These calculated values have been blurred a little, so none is exact.

With approximate HSE06, the migration barrier in all three dimensions for V_O-mediated F_O diffusion in bixbyite indium oxide (charge state +3) (remark: The guest and the vacancy have formal charges of one sign, so they may repel, and be kept together only by the definition) is about 0.8 eV.
Entry for the In₀.₆₈₇₅Ga₀.₃₁₂₅As/InAs₀.₂₅P₀.₇₅ heterojunction, pseudomorphic on InP(001): approximate HSE06+SOC conduction band step from the first layer to the second layer = 0.6 eV.
In the case of Ge on Si's site next to Mg on Si's site in beta-Si3N4 (P63/m) (remark: Ge_Si–Mg_Si(-4) has rearranged away from the named sites; some electrons of Ge_Si–Mg_Si(-4) may be the host's own; Ge_Si–Mg_Si(-4) may not be converged), the complex binding energy (energy cost of separating the pair) for Fermi energy at the conduction band edge from approximate HSE06 is -1.56 eV.
Approximate HSE06 | a defect pair of Si-site B and Si-site Zr in α-quartz silica (P3₂21) | complex binding energy (energy cost of separating the pair) for (B_Si–Zr_Si)[-1] formed from B_Si[-1] + Zr_Si[0] | 0.35 eV
Our approximate HSE06 estimate of the complex binding energy (energy cost of separating the pair) for Fermi energy at mid-gap for a defect pair of Hf-site Zr and H at an interstitial site in ferroelectric orthorhombic hafnium oxide is about -0.1 eV.
We consider crystalline IrRu on amorphous Al2O3 (remark: a learned potential made the glass), for which the approximate r²SCAN rigid work of separation is 1.64 J m⁻².
